## AuSn (101̄1) (P6₃/mmc)/BaSnO₃ (100) (Pm3̄m), coincidence cell 2
ML-r2SCAN+rVV10 with HSE06 band edges results
remark: this method failed a lab check
barrier height ΦBn: -0.14 eV

## Ca (110) (Fm3̄m)/Sr₂TiO₄ (001) (I4/mmm)
ML-r2SCAN+rVV10 with HSE06 band edges results
remark: this method failed a lab check
barrier height ΦBn: -0.05 eV

## AuSn (101̄1) (P6₃/mmc)/Cs₂ZrCl₆ (110) (Fm3̄m)
ML-r2SCAN+rVV10 with HSE06 band edges results
remark: this method failed a lab check
barrier height ΦBn: 0.98 eV

## Al (110) (Fm3̄m)/GeO₂ (100) (P4₂/mnm), coincidence cell 2
ML-r2SCAN+rVV10 with HSE06 band edges results
remark: this method failed a lab check
barrier height ΦBn: -0.17 eV

## TbHg (100) (Pm3̄m)/La₂O₃ (110) (Ia3̄)
ML-r2SCAN+rVV10 with HSE06 band edges results
remark: this method failed a lab check; 4f levels left out
barrier height ΦBn: 0.52 eV

## Zr₅Te₆ (112̄0) (P3̄m1)/In₄Sn₃O₁₂ (001) (P1̄)
ML-r2SCAN+rVV10 with HSE06 band edges results
remark: this method failed a lab check
barrier height ΦBn: -0.63 eV

## I4/mmm MoSi2(101) on F-43m AlAs(110)
ML-r2SCAN+rVV10 with HSE06 band edges results
remark: this method failed a lab check
barrier height ΦBn: 0.64 eV

## Ta (110) (Im3̄m)/ZnWO₄ (010) (P2/c)
ML-r2SCAN+rVV10 with HSE06 band edges results
remark: this method failed a lab check
barrier height ΦBn: 0.30 eV

## NiB (010) (Cmcm)/La₂O₃ (110) (Ia3̄)
ML-r2SCAN+rVV10 with HSE06 band edges results
remark: this method failed a lab check
barrier height ΦBn: 2.42 eV

## HfSiS (001) (P4/nmm)/MgTe (101̄0) (P6₃mc), coincidence cell 3
ML-r2SCAN+rVV10 with HSE06 band edges results
remark: this method failed a lab check
barrier height ΦBn: 2.07 eV

## Ta₂GaC (0001) (P6₃/mmc)/CaMg₂As₂ (0001) (P3̄m1)
ML-r2SCAN+rVV10 with HSE06 band edges results
remark: this method failed a lab check
barrier height ΦBn: 0.32 eV

## RuO₂ (110) (P4₂/mnm)/AlAs (110) (F4̄3m)
ML-r2SCAN+rVV10 with HSE06 band edges results
remark: this method failed a lab check
barrier height ΦBn: 1.17 eV

## Fm-3m Pt(110) on Pnma LaYO3(100)
ML-r2SCAN+rVV10 with HSE06 band edges results
remark: this method failed a lab check
barrier height ΦBn: 3.82 eV

## Cu (100) (Fm3̄m)/ZrSe₃ (001) (P2₁/m)
ML-r2SCAN+rVV10 with HSE06 band edges results
remark: this method failed a lab check
barrier height ΦBn: 0.15 eV

## PrMg (100) (Pm3̄m)/LiBr (100) (Fm3̄m)
ML-r2SCAN+rVV10 with HSE06 band edges results
remark: this method failed a lab check; 4f levels left out
barrier height ΦBn: 1.43 eV

## Ni (110) (Fm3̄m)/CaGa₂As₂ (112̄0) (R3̄m)
ML-r2SCAN+rVV10 with HSE06 band edges results
remark: this method failed a lab check
barrier height ΦBn: 0.79 eV

## NbRh₃ (110) (Pm3̄m)/MgGeAs₂ (100) (I4̄2d)
ML-r2SCAN+rVV10 with HSE06 band edges results
remark: this method failed a lab check
barrier height ΦBn: 0.91 eV

## Nb₂Se (001) (C2/m)/PbTe (100) (Fm3̄m)
ML-r2SCAN+rVV10 with HSE06 band edges results
remark: this method failed a lab check
barrier height ΦBn: -0.43 eV

## V₃B₂ (100) (P4/mbm)/NaBr (100) (Fm3̄m), coincidence cell 2
ML-r2SCAN+rVV10 with HSE06 band edges results
remark: this method failed a lab check
barrier height ΦBn: 0.84 eV

## W (100) (Im3̄m)/AlN (101̄0) (P6₃mc)
ML-r2SCAN+rVV10 with HSE06 band edges results
remark: this method failed a lab check
barrier height ΦBn: 2.52 eV

## TiAl₃ (112) (I4/mmm)/CaO (100) (Fm3̄m)
ML-r2SCAN+rVV10 with HSE06 band edges results
remark: this method failed a lab check
barrier height ΦBn: 1.44 eV

## CoSi₂ (111) (Fm3̄m)/ScAlCO (011̄2) (R3̄m)
ML-r2SCAN+rVV10 with HSE06 band edges results
remark: this method failed a lab check
barrier height ΦBn: 0.67 eV

## TiAl₃ (101) (I4/mmm)/ScNbO₄ (010) (P2/c)
ML-r2SCAN+rVV10 with HSE06 band edges results
remark: this method failed a lab check
barrier height ΦBn: 0.69 eV

## TaN (100) (Fm3̄m)/CuInTe₂ (110) (I4̄2d)
ML-r2SCAN+rVV10 with HSE06 band edges results
remark: this method failed a lab check
barrier height ΦBn: 0.47 eV